# Values estimated by a neural network (not calculations)

compound & symmetry & functional & bulk resistivity times mean free path along the axis where the product is largest [×10⁻¹⁶ Ω m²] \\
\hline
Ag₅Au₁₂Al₂ & Immm, no. 71 & ML-DFT (r2SCAN) & 14.9 \\
Tm₂CoAl₈ & P4/mmm, no. 123 & ML-DFT (r2SCAN) & 41.1 \\